Surrogate-model predictions

estimated r2SCAN+rVV10 gives Li2Se(110)/SrS2(001) a W_sep of 0.71 J/m².

estimated r2SCAN+rVV10 gives Pnma BaCu2Se2(100) on P4/nmm BaZrN2(001) a W_sep of 1.63 J/m².

estimated r2SCAN+rVV10 gives Mg3Sb2(01-11)/BaMg2Bi2(0001) a W_sep of 0.59 J/m².

estimated r2SCAN+rVV10 predicts that Fm-3m Rh(111) on P-6m2 WC(10-11) has a W_sep of 5.06 J/m².